Estimated by a model fitted to DFT

With ML-estimated r²SCAN+rVV10, we obtain for RuAs2(010) [Pnnm]/K3Sb(0001) [P6_3/mmc] a W_sep of 0.69 J/m².
Calculations on ZrSiS(001) [P4/nmm]/RbYS2(0001) [R-3m] with ML-estimated r²SCAN+rVV10 (remark: this method failed a lab check: work of separation) yield a W_sep of 0.26 J/m².
With ML-estimated r²SCAN+rVV10, we obtain for Rb2S3(110) [Cmc2_1]/LiO(10-10) [P6_3/mmc] a W_sep of 0.58 J/m².
With ML-estimated r²SCAN+rVV10, we obtain for R32 Ni3Se2(10-11) on P4/nmm LaOF(100) (remark: this method failed a lab check: work of separation) a W_sep of 0.63 J/m².
Calculations on V(111) [Im-3m]/NbN(100) [Fm-3m] with ML-estimated r²SCAN+rVV10 yield a W_sep of 4.26 J/m².
Calculations on P6/mmm LaGa2(10-12) on Pnma LaYO3(100) with ML-estimated r²SCAN+rVV10 (remark: this method failed a lab check: work of separation) yield a W_sep of 1.16 J/m².
With ML-estimated r²SCAN+rVV10, we obtain for Hf2Si(001) [I4/mcm]/MgF2(100) [P4_2/mnm] (remark: this method failed a lab check: work of separation) a W_sep of 0.99 J/m².
With ML-estimated r²SCAN+rVV10, we obtain for Co(10-11) [P6_3/mmc]/Zr3AlN(010) [Cmcm] a W_sep of 4.46 J/m².
With ML-estimated r²SCAN+rVV10, we obtain for Ni2B(211) [I4/mcm]/SrO2(001) [I4/mmm] (remark: this method failed a lab check: work of separation) a W_sep of 1.75 J/m².
Calculations on Fm-3m Rh(111) on P-4m2 InGaP2(100) [zincblende (110)] with ML-estimated r²SCAN+rVV10 (remark: this method failed a lab check: work of separation) yield a W_sep of 3.11 J/m².
With ML-estimated r²SCAN+rVV10, we obtain for ScPd3(110) [Pm-3m]/V3B2(201) [P4/mbm] a W_sep of 4.08 J/m².
With ML-estimated r²SCAN+rVV10, we obtain for Sn(100) on a Ta2B(101) (CuAl2 type) substrate (remark: this method has passed no lab check, and failed one on pairs that react) a W_sep of 2.96 J/m².
Calculations on FeCo(110) [Pm-3m]/W(100) [Im-3m] with ML-estimated r²SCAN+rVV10 yield a W_sep of 5.13 J/m².
With ML-estimated r²SCAN+rVV10, we obtain for Ti2AlN(0001) [P6_3/mmc]/Bi2Te3(0001) [R-3m] (remark: this method failed a lab check: work of separation) a W_sep of 2.47 J/m².
Calculations on Nb4N5(100) [I4/m]/Ag2GeO3(010) [P2_12_12_1] with ML-estimated r²SCAN+rVV10 (remark: this method failed a lab check: work of separation) yield a W_sep of 2.54 J/m².
Calculations on Ni2In3(0001) [P-3m1]/Cr2AlC(0001) [P6_3/mmc] with ML-estimated r²SCAN+rVV10 yield a W_sep of 3.27 J/m².
Calculations on C2/m SrBi2O4(100) on I-42m Cu2ZnSiTe4(110) with ML-estimated r²SCAN+rVV10 yield a W_sep of 0.45 J/m².
With ML-estimated r²SCAN+rVV10, we obtain for YPd3(111) [Pm-3m]/Ir(100) [Fm-3m] a W_sep of 4.13 J/m².
Calculations on TiRe(111) [Pm-3m]/Pt(111) [Fm-3m] with ML-estimated r²SCAN+rVV10 yield a W_sep of 5.5 J/m².
Calculations on Zn(0001) on a LaGaO3(100) (orthorhombic perovskite type) substrate with ML-estimated r²SCAN+rVV10 (remark: this method failed a lab check: a work of adhesion's change between two substrates) yield a W_sep of 0.82 J/m².
Calculations on Ti5Si3(10-10) [P6_3/mcm]/Sr2GeSe4(100) [Ama2] with ML-estimated r²SCAN+rVV10 (remark: this method failed a lab check: work of separation) yield a W_sep of 2.26 J/m².
With ML-estimated r²SCAN+rVV10, we obtain for GeO2(110) [P4_2/mnm]/Ba2BiSbO6(10-14) [R-3] a W_sep of 1.11 J/m².
Calculations on CuInSe2(110) [I-42d]/LaCuOSe(100) [P4/nmm] with ML-estimated r²SCAN+rVV10 yield a W_sep of 0.57 J/m².
With ML-estimated r²SCAN+rVV10, we obtain for I4/mmm TiAl3(112) on Pm-3m TiRe(100) a W_sep of 4.56 J/m².